Surrogate-model predictions

* film of cubic RuAl(111) on tetragonal HfO2(001): estimated r²SCAN+rVV10 (remark: this method failed a lab check: work of separation) work of separation 1.9 J/m²
* film of trigonal Zr5Te6(10-11) on tetragonal NbAs(101): estimated r²SCAN+rVV10 work of separation 1.6 J/m²
* P63/mmc Pm(0001) on P63/mmc Dy(0001): estimated r²SCAN+rVV10 work of separation 2.2 J/m²
* Pm-3m PrB6(111) on P63/mmc Tc(0001): estimated r²SCAN+rVV10 work of separation 3.1 J/m²